Estimated by a model fitted to DFT

## monoclinic HfO2, sulfur replacing an oxygen atom next to a Be_i interstitial
ML-predicted HSE06 results
binding energy (Fermi level at the conduction band's bottom): 0.55 eV